Q: What does an ML model of a learned potential give for amorphous Ge28Si24Ga5S43?
A: The density is 2.8 g/cm³.